# Properties predicted by machine learning for materials that may not exist (not calculations)

When a Ta2N(10-10) [P-31m]/Pr2O2Te(103) [I4/mmm] stack, coincidence cell 2 is calculated with ML-r2SCAN+rVV10 with HSE06 band edges (remark: this method failed a lab check; 4f levels left out), the Schottky barrier Φn is 0.70 eV.

We ran ML-r2SCAN+rVV10 with HSE06 band edges on a NdPt2(100) [Fd-3m]/Pr2O2Se(01-11) [P-3m1] stack (remark: this method failed a lab check; 4f levels left out) and found that its Schottky barrier Φn is 1.06 eV.

We ran ML-r2SCAN+rVV10 with HSE06 band edges on a RhSi(100) [P2_13]/Cu2WS4(001) [I-42m] stack (remark: this method failed a lab check) and found that its Schottky barrier Φn is 0.54 eV.

When P42/mnm TaO2(100) on F-43m NbFeSb(100) is calculated with ML-r2SCAN+rVV10 with HSE06 band edges (remark: this method failed a lab check), the Schottky barrier Φn is 0.45 eV.

We ran ML-r2SCAN+rVV10 with HSE06 band edges on a TbTe(100) [Fm-3m]/GaSb(100) [F-43m] stack (remark: this method failed a lab check; 4f levels left out) and found that its Schottky barrier Φn is 0.41 eV.

When a CoGa(110) [Pm-3m]/InGaAs2(100) [P-4m2] [zincblende (110)] stack is calculated with ML-r2SCAN+rVV10 with HSE06 band edges (remark: this method failed a lab check), the Schottky barrier Φn is -0.22 eV.

We ran ML-r2SCAN+rVV10 with HSE06 band edges on a TiRu(111) [Pm-3m]/FeGa3(111) [P4_2/mnm] stack (remark: this method failed a lab check) and found that its Schottky barrier Φn is 0.33 eV.

When a Re(0001) [P6_3/mmc]/RbHoS2(10-14) [R-3m] stack is calculated with ML-r2SCAN+rVV10 with HSE06 band edges (remark: this method failed a lab check; 4f levels left out), the Schottky barrier Φn is 0.56 eV.

We ran ML-r2SCAN+rVV10 with HSE06 band edges on Pm-3m MgPd(100) on P42/mnm SnO2(100) (remark: this method failed a lab check) and found that its Schottky barrier Φn is -0.51 eV.

When a NbP(101) [I4_1md]/Sr2B2O5(001) [P2_1/c] stack is calculated with ML-r2SCAN+rVV10 with HSE06 band edges (remark: this method failed a lab check), the Schottky barrier Φn is 1.78 eV.

We ran ML-r2SCAN+rVV10 with HSE06 band edges on a MoO2(100) [P4_2/mnm]/Al4C3(0001) [R-3m] stack (remark: this method failed a lab check) and found that its Schottky barrier Φn is 1.79 eV.

We ran ML-r2SCAN+rVV10 with HSE06 band edges on a Cr5B3(112) [I4/mcm]/Mg2SiO4(100) [Pnma] stack (remark: this method failed a lab check) and found that its Schottky barrier Φn is 2.31 eV.

We ran ML-r2SCAN+rVV10 with HSE06 band edges on Fm-3m TbTe(100) on R-3m NaRhO2(10-14) (remark: this method failed a lab check; 4f levels left out) and found that its Schottky barrier Φn is 1.48 eV.

We ran ML-r2SCAN+rVV10 with HSE06 band edges on a TaAs(101) [I4_1md]/BiVO4(010) [Pbcn] stack (remark: this method failed a lab check) and found that its Schottky barrier Φn is 0.38 eV.

We ran ML-r2SCAN+rVV10 with HSE06 band edges on a Sn(101) [I4_1/amd]/MgSiN2(100) [Pna2_1] stack (remark: this method failed a lab check) and found that its Schottky barrier Φn is 3.05 eV.

When a Cr2AlC(0001) [P6_3/mmc]/Ba3In2O6(001) [I4/mmm] stack is calculated with ML-r2SCAN+rVV10 with HSE06 band edges (remark: this method failed a lab check), the Schottky barrier Φn is -0.27 eV.